Surrogate-model predictions

{"compound": "P6/mmm AlB₂(0001) on R3̄m B₆P(101̄1)", "method": "surrogate r²SCAN+rVV10", "remark": "this method failed a lab check: work of separation", "work of separation (WoS) [J/m^2]": 3.3}
{"compound": "I4/m Nb₅Se₄(100) on Cmcm Al₂TiO₅(010)", "method": "surrogate r²SCAN+rVV10", "remark": "this method failed a lab check: work of separation", "work of separation (WoS) [J/m^2]": 0.9}
{"compound": "Ca(001) on N-ended Ta2N(0001) (ε-Fe2N structure)", "method": "surrogate r²SCAN+rVV10", "remark": "this method has passed no lab check, and failed one on pairs that react", "interfacial cleavage energy [J/m^2]": 2.5}
{"compound": "P6₃/mmc WB₂(0001) on R3̄m GaGeTe(0001)", "method": "surrogate r²SCAN+rVV10", "remark": "this method failed a lab check: work of separation", "work of separation (WoS) [J/m^2]": 1.4}
{"compound": "I4/mmm ZrH2(101) on I4/m Nb4N5(100)", "method": "surrogate r²SCAN+rVV10", "work of separation (WoS) [J/m^2]": 2.2}
{"compound": "P6₃/mmc Re(101̄0) on P6₃/mmc MnSb(101̄0)", "method": "surrogate r²SCAN+rVV10", "work of separation (WoS) [J/m^2]": 2.9}
{"compound": "Fd3̄m MgAl₂O₄(100) on Fm3̄m Na₂Se(111)", "method": "surrogate r²SCAN+rVV10", "work of separation (WoS) [J/m^2]": 1.1}
{"compound": "Fm3̄m Ag(111) on Pnma HfSi(210)", "method": "surrogate r²SCAN+rVV10", "work of separation (WoS) [J/m^2]": 2.2}
{"compound": "Fm-3m LaSe(100) on Fm-3m ZrN(100)", "method": "surrogate r²SCAN+rVV10", "work of separation (WoS) [J/m^2]": 1}
{"compound": "Fd3̄m LaRu₂(110) on F4̄3m YNiSb(110)", "method": "surrogate r²SCAN+rVV10", "remark": "this method failed a lab check: work of separation", "work of separation (WoS) [J/m^2]": 2.5}
{"compound": "P-62m TaN(11-20) on Pm-3m RuAl(100)", "method": "surrogate r²SCAN+rVV10", "work of separation (WoS) [J/m^2]": 4.8}
{"compound": "I4/mmm Pa(101) on P6₃/mmc Hf(0001)", "method": "surrogate r²SCAN+rVV10", "work of separation (WoS) [J/m^2]": 3.6}